Surrogate-model predictions

Compound; Functional; Remark; W_sep [J m-2]
P-6m2 TaN(10-10) deposited on P-6m2 WC(10-11); ML-estimated r2SCAN+rVV10; -; 3.7
Fm-3m Al(100) deposited on P6_3/mmc ZrNi3(10-10); ML-estimated r2SCAN+rVV10; -; 4
fluorite-structured CaF2(110) with a CoAl(110) overlayer; ML-estimated r2SCAN+rVV10; this method failed a lab check: a work of adhesion's change between two substrates; 0.6
Pnma TlAgTe(001) deposited on P6_3/mmc Na3As(10-10); ML-estimated r2SCAN+rVV10; -; 0.8
aluminium diboride-structured ScB2(10−11) with a Ba(110) overlayer; ML-estimated r2SCAN+rVV10; this method has passed no lab check, and failed one on pairs that react; 1.5
Be(0001) on Ta2C(01−11) (anti-CdI2 structure); ML-estimated r2SCAN+rVV10; this method has passed no lab check, and failed one on pairs that react; 3.7
Fm-3m ScSb(100) deposited on Fm-3m PbS(100); ML-estimated r2SCAN+rVV10; this method failed a lab check: work of separation; 1.2
Pmmn Cu3Sn(021) deposited on Fm-3m SrS(100); ML-estimated r2SCAN+rVV10; this method failed a lab check: work of separation; 0.9
Fm-3m Co2MnGe(110) on Cmce CoGe2(111); ML-estimated r2SCAN+rVV10; -; 3
Pnma Ir3Si4(100) on Pm-3m KTaO3(100); ML-estimated r2SCAN+rVV10; this method failed a lab check: work of separation; 1.3
Pnma LaRhO3(001) deposited on F-43m AlP(110); ML-estimated r2SCAN+rVV10; -; 2.6
Fd-3m LaMg2(100) deposited on Pm-3m RbCaF3(110); ML-estimated r2SCAN+rVV10; this method failed a lab check: work of separation; 0.8
P42/mnm SnO2(101) on R3m MoS2(0001); ML-estimated r2SCAN+rVV10; -; 0.4
Fm-3m Fe3Si(111) on P63/mmc Ho(10-11); ML-estimated r2SCAN+rVV10; -; 3.6
P-62m SrAs(10-10) deposited on Pnnm In4Se3(010); ML-estimated r2SCAN+rVV10; -; 0.6
P63/mmc TiSe(10-10) on Pnma NiSi(001); ML-estimated r2SCAN+rVV10; -; 1.7
P42/mnm CoGa3(111) on R-3c Cr2O3(0001); ML-estimated r2SCAN+rVV10; this method failed a lab check: work of separation; 1.8
P6/mmm YbSi2(11-20) deposited on Fm-3m Co(110); ML-estimated r2SCAN+rVV10; -; 3
P42/mnm IrO2(100) on Pm-3m YZn(110); ML-estimated r2SCAN+rVV10; -; 4.7
I4/mcm Ta2Ni(211) deposited on Pnma LaScO3(111); ML-estimated r2SCAN+rVV10; this method failed a lab check: work of separation; 2.4
Cmcm LaRh(010) deposited on Pm-3m YPt3(100); ML-estimated r2SCAN+rVV10; -; 3.8
Pm-3m RuAl(100) deposited on P-3m1 SrZn2P2(0001); ML-estimated r2SCAN+rVV10; this method failed a lab check: work of separation; 3.3
I4/mmm BaO2(001) deposited on Fm-3m SrSe(100); ML-estimated r2SCAN+rVV10; -; 0.5
P6/mmm CoSn(10-10) deposited on F-43m GaSb(111)B; ML-estimated r2SCAN+rVV10; this method failed a lab check: work of separation; 1.7
Immm V3B4(112) deposited on Im-3m Na(100); ML-estimated r2SCAN+rVV10; -; 1.2
orthorhombic perovskite-structured NaTaO3(001) with a Tl(0001) overlayer; ML-estimated r2SCAN+rVV10; this method failed a lab check: a work of adhesion's change between two substrates; 0.4
C2/m NbAs2(20-1) on P63mc CdSe(10-10); ML-estimated r2SCAN+rVV10; this method failed a lab check: work of separation; 0.8
P4/nmm CaHBr(001) deposited on Pnma Sb2S3(101); ML-estimated r2SCAN+rVV10; -; 0.2
Fm-3m Co2FeAl(110) deposited on Pnnm Pd2B(010); ML-estimated r2SCAN+rVV10; -; 3.5
Ru(0001) on RuB2(210) (ruthenium diboride structure); ML-estimated r2SCAN+rVV10; this method has passed no lab check, and failed one on pairs that react; 4.3
Fd-3m ZrW2(111) deposited on P3_121 BeF2(10-11); ML-estimated r2SCAN+rVV10; this method failed a lab check: work of separation; 1.2
Pnma PtSi(101) deposited on Pm-3m CsPbCl3(110); ML-estimated r2SCAN+rVV10; this method failed a lab check: work of separation; 0.7